{"formula": "InSn₂BiAs₂O₁₂", "sg": "P4̄2₁m", "xc": "ML-r²SCAN+rVV10", "average electron effective mass [m₀]": 0.4}
{"formula": "CsRbPbF₆", "sg": "P312", "xc": "ML-DFT (r2SCAN)", "average electron effective mass [m₀]": 1.2}
{"formula": "RbSF₅", "sg": "Pnma", "xc": "ML-DFT (r2SCAN)", "average electron effective mass [m₀]": 3}
{"formula": "Bi₃AsS₆", "sg": "P2₁/m", "xc": "ML-r²SCAN+rVV10", "average electron effective mass [m₀]": 0.4}
{"formula": "LiYOSe", "sg": "P1̄", "xc": "ML-DFT (r2SCAN)", "average electron effective mass [m₀]": 1.0}
{"formula": "Ac5Ta2Be3AgO16", "sg": "P3m1", "xc": "ML-DFT (r2SCAN)", "average electron effective mass [m₀]": 1.4}
{"formula": "MgAl₂Si₆O₁₆", "sg": "P1", "xc": "ML-DFT (r2SCAN)", "average electron effective mass [m₀]": 0.6}
{"formula": "Be2AlIn3Se8", "sg": "P-42m", "xc": "ML-r²SCAN+rVV10", "average electron effective mass [m₀]": 0.22}
{"formula": "Mg₃BeZn₄H₁₆C₄Br₁₆", "sg": "P1̄", "xc": "ML-r²SCAN, without spin-orbit coupling, over all directions", "average electron effective mass [m₀]": 0.5}
{"formula": "SrAl2O4", "sg": "R-3m", "xc": "ML-DFT (r2SCAN)", "average electron effective mass [m₀]": 0.4}
{"formula": "Rb3Sb2Cl9", "sg": "P21/c", "xc": "ML-r²SCAN+rVV10", "average electron effective mass [m₀]": 1.1}
{"formula": "NaCu₂TiCl₈", "sg": "P1̄", "xc": "ML-r²SCAN+U+rVV10", "average electron effective mass [m₀]": 9}